Predictions of a model fitted to DFT for known or invented materials (not calculations).

Si₃NbO₈ in Cc was studied in ML-HSE06 hybrid DFT, where its predicted band gap equals 2.12 eV.

a-SiO₂/(Ti,Ge)Ox/a-HfO₂ (Ti:Ge = 75:25 in the interlayer) was studied in ML-r2SCAN meta-GGA (remark: a learned potential made the glass; this method failed a lab check; the HfO2 is largely crystalline), where its ΔVt equals -0.081 V.

Ti₂WRe in Fm3̄m was studied in ML-r2SCAN meta-GGA, where its K0 equals 222 GPa.

a LaNi₅ contact to AlGaAs₂(110) was studied in ML-r2SCAN meta-GGA, where its interfacial energy equals -0.09 J m-2.